Zn$_{3}$TiAl$_{2}$ (space group P4/mmm, No. 123) / ML-r²SCAN / modulus of elasticity in shear: 62 GPa
VPdSe$_{5}$ (space group Cmcm, No. 63) / ML-r²SCAN / modulus of elasticity in shear: 16.8 GPa
SmPSe4 (space group I41/acd) / ML-r²SCAN / modulus of elasticity in shear: 18.8 GPa
V$_{15}$Nb$_{10}$Si$_{8}$Ge$_{3}$ (space group Pnma, No. 62) / ML-LDA / modulus of elasticity in shear: 108 GPa